Predictions of a model fitted to DFT for possibly hypothetical materials:

[an ML model of a dielectric-dependent hybrid + spin-orbit coupling] KTaO3/La0.5Bi0.5ScO3 heterostructure, (001) orientation, at the in-plane lattice constant of SrTiO3 (remark: this method failed a lab check): conduction band offset of La0.5Bi0.5ScO3 with respect to KTaO3 = 1.1 eV
[an ML model of a dielectric-dependent hybrid + spin-orbit coupling] CaSnO3/SrZr0.75Ti0.25O3 heterostructure, (001) orientation, at the in-plane lattice constant of PbZr0.75Ti0.25O3 (remark: this method failed a lab check): conduction band offset of SrZr0.75Ti0.25O3 with respect to CaSnO3 = 0.6 eV
[an ML model of a dielectric-dependent hybrid + spin-orbit coupling] KNb0.25Sb0.75O3/Ca0.5Pb0.5SnO3 heterostructure, (001) orientation, at the in-plane lattice constant of KTaO3 (remark: this method failed a lab check): conduction band offset of Ca0.5Pb0.5SnO3 with respect to KNb0.25Sb0.75O3 = 1.6 eV
[an ML model of a dielectric-dependent hybrid + spin-orbit coupling] β-Al1.5Ga0.5O3/β-Al0.25In0.25Ga1.5O3 on β-Al0.5Ga1.5O3(001) (remark: this method failed a lab check): conduction band offset of β-Al0.25In0.25Ga1.5O3 with respect to β-Al1.5Ga0.5O3 = -1.3 eV
[an ML model of a dielectric-dependent hybrid + spin-orbit coupling] PbSnO3/Ba0.5Pb0.5Hf0.5Ti0.5O3 heterostructure, (001) orientation, at the in-plane lattice constant of SrTiO3 (remark: this method failed a lab check): conduction band offset of Ba0.5Pb0.5Hf0.5Ti0.5O3 with respect to PbSnO3 = 0.4 eV
[an ML model of a dielectric-dependent hybrid + spin-orbit coupling] BaSnO3/La0.5Y0.5ScO3 heterostructure, (001) orientation, at the in-plane lattice constant of PrScO3 (remark: this method failed a lab check): conduction band offset of La0.5Y0.5ScO3 with respect to BaSnO3 = 3.4 eV
[an ML model of a dielectric-dependent hybrid + spin-orbit coupling] Sr0.5Ca0.5TiO3/Sr0.5Pb0.5TiO3 heterostructure, (001) orientation, at the in-plane lattice constant of PbTiO3 (remark: this method failed a lab check): conduction band offset of Sr0.5Pb0.5TiO3 with respect to Sr0.5Ca0.5TiO3 = -0.1 eV
[an ML model of a dielectric-dependent hybrid + spin-orbit coupling] β-Al1.25In0.25Ga0.5O3/β-Al1.25In0.5Ga0.25O3 heterostructure, (−201) orientation, at the in-plane lattice constant of β-Al0.5In0.25Ga1.25O3 (remark: this method failed a lab check): conduction band offset of β-Al1.25In0.5Ga0.25O3 with respect to β-Al1.25In0.25Ga0.5O3 = -0.1 eV
[an ML model of a dielectric-dependent hybrid + spin-orbit coupling] β-Al0.5In0.25Ga1.25O3/β-Al0.75Ga1.25O3 on β-AlGaO3(010) (remark: this method failed a lab check): conduction band offset of β-Al0.75Ga1.25O3 with respect to β-Al0.5In0.25Ga1.25O3 = 0.6 eV
[an ML model of a dielectric-dependent hybrid + spin-orbit coupling] NaSbO3/CaHfO3 heterostructure, (001) orientation, at the in-plane lattice constant of CaTiO3 (remark: this method failed a lab check): conduction band offset of CaHfO3 with respect to NaSbO3 = 3.5 eV
[an ML model of a dielectric-dependent hybrid + spin-orbit coupling] SrSn0.25Ti0.75O3/PbZr0.75Sn0.25O3 heterostructure, (001) orientation, at the in-plane lattice constant of BiAl0.25Sc0.75O3 (remark: this method failed a lab check): conduction band offset of PbZr0.75Sn0.25O3 with respect to SrSn0.25Ti0.75O3 = 0.3 eV
[an ML model of a dielectric-dependent hybrid + spin-orbit coupling] BiGaO3/CaTiO3 heterostructure, (001) orientation, at the in-plane lattice constant of Ba0.5Ca0.5GeO3 (remark: this method failed a lab check): conduction band offset of CaTiO3 with respect to BiGaO3 = -0.4 eV
[an ML model of a dielectric-dependent hybrid + spin-orbit coupling] KTa0.25Sb0.75O3/Ba0.5Sr0.5HfO3 on KTa0.75Sb0.25O3(001) (remark: this method failed a lab check): conduction band offset of Ba0.5Sr0.5HfO3 with respect to KTa0.25Sb0.75O3 = 3.2 eV
[an ML model of a dielectric-dependent hybrid + spin-orbit coupling] CaTi0.5Ge0.5O3/LaAl0.75Sc0.25O3 on La0.5Bi0.5Al0.75Sc0.25O3(001) (remark: this method failed a lab check): conduction band offset of LaAl0.75Sc0.25O3 with respect to CaTi0.5Ge0.5O3 = 1.2 eV
[an ML model of a dielectric-dependent hybrid + spin-orbit coupling] β-Al0.5In0.5GaO3/β-Al0.25In0.25Ga1.5O3 heterostructure, (001) orientation, at the in-plane lattice constant of β-Al0.75In0.5Ga0.75O3 (remark: this method failed a lab check): conduction band offset of β-Al0.25In0.25Ga1.5O3 with respect to β-Al0.5In0.5GaO3 = 0.0 eV
[an ML model of a dielectric-dependent hybrid + spin-orbit coupling] YInO3/BiYO3 heterostructure, (001) orientation, at the in-plane lattice constant of PbTiO3 (remark: this method failed a lab check): conduction band offset of BiYO3 with respect to YInO3 = -0.3 eV
[an ML model of a dielectric-dependent hybrid + spin-orbit coupling] SrHfO3/KTaO3 on BaSn0.75Ge0.25O3(001) (remark: this method failed a lab check): conduction band offset of KTaO3 with respect to SrHfO3 = -2.3 eV
[an ML model of a dielectric-dependent hybrid + spin-orbit coupling] β-Al0.25In0.25Ga1.5O3/β-Al0.75Ga1.25O3 on β-Al0.5Ga1.5O3(001) (remark: this method failed a lab check): conduction band offset of β-Al0.75Ga1.25O3 with respect to β-Al0.25In0.25Ga1.5O3 = 0.7 eV
[an ML model of a dielectric-dependent hybrid + spin-orbit coupling] SrHfO3/PbZr0.25Ti0.75O3 heterostructure, (001) orientation, at the in-plane lattice constant of Ba0.5Pb0.5TiO3 (remark: this method failed a lab check): conduction band offset of PbZr0.25Ti0.75O3 with respect to SrHfO3 = -2.5 eV
[an ML model of a dielectric-dependent hybrid + spin-orbit coupling] β-Al0.75In0.5Ga0.75O3/β-Al1.5In0.5O3 heterostructure, (001) orientation, at the in-plane lattice constant of β-Ga2O3 (remark: this method failed a lab check): conduction band offset of β-Al1.5In0.5O3 with respect to β-Al0.75In0.5Ga0.75O3 = 0.8 eV
[an ML model of a dielectric-dependent hybrid + spin-orbit coupling] NaSbO3/CaZrO3 heterostructure, (001) orientation, at the in-plane lattice constant of KTaO3 (remark: this method failed a lab check): conduction band offset of CaZrO3 with respect to NaSbO3 = 3.5 eV
[an ML model of a dielectric-dependent hybrid + spin-orbit coupling] β-Al0.75Ga1.25O3/β-Al0.5In0.5GaO3 heterostructure, (001) orientation, at the in-plane lattice constant of β-AlIn0.25Ga0.75O3 (remark: this method failed a lab check): conduction band offset of β-Al0.5In0.5GaO3 with respect to β-Al0.75Ga1.25O3 = -0.7 eV
[an ML model of a dielectric-dependent hybrid + spin-orbit coupling] PbSnO3/KTa0.5Nb0.5O3 heterostructure, (001) orientation, at the in-plane lattice constant of Ba0.5Sr0.5Zr0.75Sn0.25O3 (remark: this method failed a lab check): conduction band offset of KTa0.5Nb0.5O3 with respect to PbSnO3 = -0.2 eV
[an ML model of a dielectric-dependent hybrid + spin-orbit coupling] Sr0.5Ca0.5Zr0.75Hf0.25O3/LaGa0.5Sc0.5O3 heterostructure, (001) orientation, at the in-plane lattice constant of CaTiO3 (remark: this method failed a lab check): conduction band offset of LaGa0.5Sc0.5O3 with respect to Sr0.5Ca0.5Zr0.75Hf0.25O3 = 1.1 eV